# ML estimates for known or invented materials

Within ML-r2SCAN+rVV10, the cubic Mo(110)/cubic YPtSb(110) interface (remark: this method failed a lab check) is found to have a work of separation of 2.99 J/m^2.